Machine-learning estimates, not calculations

When Mn replacing a Hf atom paired with a Si_Hf substitution in Hf0.5Zr0.5O2 in hafnia's polar orthorhombic form, with Hf and Zr in alternate (001) planes is calculated with ML-HSE06 (remark: shallow levels aren't counted), the transition level for +3/+2 relative to the VBM is 0.67 eV.
When a complex of a Nb_Si substitution and a Li atom at an interstitial site in α-quartz SiO2 in P3221 is calculated with surrogate HSE06 (remark: shallow levels aren't counted), the +2/+1 ionization level above the VBM is 3.38 eV.
When a complex of a C_Si substitution and substitutional Lu on the Si sublattice in beta-Si3N4 is calculated with ML-HSE06 (remark: shallow levels aren't counted), the ε(-2/-3) − E_V is 4.7 eV.
When a complex of Lu substituting for Hf and a N_O substitution in monoclinic HfO2 is calculated with surrogate HSE06 (remark: shallow levels aren't counted), the transition level above valence band (+4/+3) is 0.73 eV.
We ran ML-predicted HSE06 on Ba on Zr's site next to interstitial H in m-ZrO2 (remark: shallow levels aren't counted) and found that its -1/-3 level relative to the VBM is 4.29 eV.
We ran ML-predicted HSE06 on Zr substituting for Al beside a Na_Al substitution in α-Al2O3 (remark: shallow levels aren't counted) and found that its E(-1/-2) − E_VBM is 7.09 eV.
When silicon substituting for indium next to tellurium at an oxygen site in cubic In2O3 is calculated with estimated HSE06 (remark: shallow levels aren't counted), the +7/+5 thermodynamic level (from VBM) is 0.38 eV.
We ran ML-estimated HSE06 on Ca occupying one Ga site with Si on the O sublattice as its nearest neighbour in beta-Ga2O3 (remark: shallow levels aren't counted) and found that its thermodynamic charge transition level (+3/+1) from the valence band is 2.51 eV.
When the Sr_In substitutional defect paired with one Ni atom in place of a host In atom at nearest-neighbour distance in zinc-blende InP in F-43m is calculated with ML-estimated HSE06 (remark: shallow levels aren't counted), the transition level for +1/0 relative to the VBM is 0.06 eV.
When a Be atom at an interstitial site next to interstitial Ni in silicon is calculated with estimated HSE06 (remark: shallow levels aren't counted), the transition level above valence band (+2/0) is 0.41 eV.
We ran ML-HSE06 on a complex of Fe substituting for Si and Sn on the Ge site in zinc-blende SiGe (an ordered alloy) (remark: shallow levels aren't counted) and found that its position of the +1/0 level above the VBM is 0.07 eV.
We ran surrogate HSE06 on one Li atom in an interstitial position and one S atom in an interstitial position on neighbouring sites in bulk 2H-MoS2 (remark: shallow levels aren't counted) and found that its location of ε(+1/-1) above the valence band edge is 0.93 eV.
When P substituting for F paired with a S_F substitution in fluorite CaF2 is calculated with ML-predicted HSE06 (remark: shallow levels aren't counted), the thermodynamic +2/+1 level above the valence band is 3.72 eV.
When substitutional As on the N site in the first coordination shell of a single Ti atom replacing Al in wurtzite AlN in P63mc is calculated with ML-HSE06 (remark: shallow levels aren't counted), the position of the +1/0 level above the VBM is 3.54 eV.
When K at a site normally held by La directly beside a single Al atom replacing La in hexagonal La2O3 in P-3m1 is calculated with surrogate HSE06 (remark: shallow levels aren't counted), the 0/-2 charge-state transition energy above the VBM is 1.34 eV.
We ran estimated HSE06 on the F interstitial adjacent to substitutional Sr on the Ge site in rutile GeO2 (remark: shallow levels aren't counted) and found that its -1/-2 level, VBM-referenced is 1.87 eV.
When the Cd_B substitutional defect with an extra O atom between lattice sites as its nearest neighbour in cubic BN is calculated with ML-estimated HSE06 (remark: shallow levels aren't counted), the transition level above valence band (+1/0) is 0.48 eV.
When a complex of a Hf atom occupying a Sn site and a Li_Sn substitution in rutile SnO2 in P42/mnm is calculated with ML-estimated HSE06 (remark: shallow levels aren't counted), the 0/-1 level relative to the VBM is 0.93 eV.
When a complex of Fe at an Y site and a C interstitial in bixbyite Y2O3 is calculated with ML-estimated HSE06 (remark: shallow levels aren't counted), the 0/-1 thermodynamic level (from VBM) is 3.33 eV.
When Cl on C's site next to S on C's site in 4H-SiC in P63mc is calculated with ML-HSE06 (remark: shallow levels aren't counted), the 0/-1 thermodynamic level (from VBM) is 3.02 eV.
When a nearest-neighbor pair of a nickel atom at an interstitial site and magnesium in place of one carbon atom in diamond (C) is calculated with estimated HSE06 (remark: shallow levels aren't counted), the ε(+1/0) − E_V is 1.57 eV.
We ran ML-predicted HSE06 on a complex of one Ni atom in an interstitial position and one Se atom in place of a host Te atom at nearest-neighbour separation in zinc-blende CdTe (remark: shallow levels aren't counted) and found that its thermodynamic +1/0 level above the valence band is 0.49 eV.
When Ca on Ga's site next to Na on Ga's site in wurtzite GaN is calculated with ML-HSE06 (remark: shallow levels aren't counted), the ε(-2/-3) above the valence band maximum is 1.92 eV.
We ran ML-predicted HSE06 on the 1NN complex of the Cl_As substitutional defect with one Ca atom in place of a host Ga atom in zinc-blende GaAs (remark: shallow levels aren't counted) and found that its thermodynamic charge transition level (+1/-1) from the valence band is 1.25 eV.